# Neural-network predictions for real and hypothetical materials (not first-principles results)

[ML-r2SCAN+rVV10] NbSeF₂ (space group P4/nmm, tetragonal): incompressibility = 58 GPa
[ML-r²SCAN] ZnTi₃Y₄ (space group Imm2, orthorhombic): incompressibility = 56 GPa
[ML-r²SCAN] HfTaIn3Cu7W (space group P3m1): incompressibility = 149 GPa
[ML-r2SCAN+rVV10] TlLiF₄ (space group P4/mmm, tetragonal): incompressibility = 84 GPa